| compound | space group | system | functional | remark | result |
|---|---|---|---|---|---|
| Ga2AsP(110)/trinickel silicide interface | - | - | ML-r2SCAN with HSE06 band edges | this method failed a lab check | electron injection barrier 0.99 eV |
| zinc dysprosium telluride (ZnDy2Te4) | Pnma | - | ML-HSE06 hybrid DFT | - | static dielectric constant ε0 13.5 |
| palladium | Fm-3m | Bi in dilute solid solution | ML-r2SCAN meta-GGA | - | E_sol relative to the pure solute element -0.96 eV |
| AlCrErO9Y3 | Pm | - | ML-HSE06 hybrid DFT | - | ΔEf -3.42 eV/atom |
| Ca4Ge2HfIrZn3 | P3m1 | - | ML-r2SCAN meta-GGA | - | shear modulus μ 34.5 GPa |
| rubidium strontium protactinium oxide (Rb3Sr2PaO6) | C2/m | (10-1)-oriented surface | ML-r2SCAN meta-GGA | - | IP 3.35 eV |
| P4_2/mnm titanium dioxide (110) with a P4/mmm iron platinum (001) overlayer | - | - | ML-r2SCAN+rVV10 with HSE06 band edges | this method failed a lab check | electron injection barrier 0.43 eV |
| diamond(111)/YGa interface | - | - | ML-r2SCAN with HSE06 band edges | this method failed a lab check | electron injection barrier 3.99 eV |
| potassium yttrium uranium sulfide (K4Y3US8) | R-3m | - | ML-r2SCAN+rVV10 | - | effective mass of electrons 0.54 m_e |
| cesium dysprosium cadmium selenide (CsDyCdSe3) | Cmcm | (021)-oriented surface, from the bulk band edges | ML-r2SCAN+rVV10 | 4f levels left out | IP 4.91 eV |
| barium indium oxide (BaIn2O4) | Fd-3m | - | ML-HSE06, on the structure from r2SCAN | - | high-frequency dielectric constant (HSE06) 3.69 |
| titanium cobalt germanide (TiCoGe) | Pnma | (101)-oriented surface | ML-r2SCAN meta-GGA | - | specific surface energy 1.91 J m-2 |
| ordered HfGe0.125Si0.875 | P-1 | - | ML-r2SCAN, quasi-harmonic to first order | - | direction-averaged linear expansion coefficient αL(300 K) computed with the r2SCAN functional 7.6 10⁻⁶/K |
| titanium tantalum vanadium oxide (TiTaVO6) | I4_1md | (310)-oriented surface | ML-RPBE | - | RPBE-calculated hydrogen adsorption energy ΔE_H* -0.02 eV |
| F-terminated diamond(110)/Nb3Ir interface | - | - | ML-r2SCAN with HSE06 band edges | this method failed a lab check | electron injection barrier 0.74 eV |
| Y-Co compound YCo3 | R-3m | (10-17)-oriented surface | ML-r2SCAN meta-GGA | - | WF 3.23 eV |